crystal, functional, electron injection barrier [eV]
rock salt-type CaO(110) covered by Ir(001), ML-r²SCAN+rVV10 with HSE06 band edges, 2.49
rock salt-type MgO(001) covered by Cu(001), ML-r²SCAN+rVV10 with HSE06 band edges, 3.48